Surrogate-model predictions

Q: What does ML-estimated r²SCAN+rVV10 give for the ScAl3 (111)/GaAsO4 (0001) interface (remark: this method failed a lab check: work of separation)?
A: The work of interfacial separation is 2.29 J/m².

Task: estimate the ML-estimated r²SCAN+rVV10 result for the Mo2N (101)/Ca2SiO4 (010) interface (remark: this method failed a lab check: work of separation).
Answer: work of interfacial separation 1.8 J/m²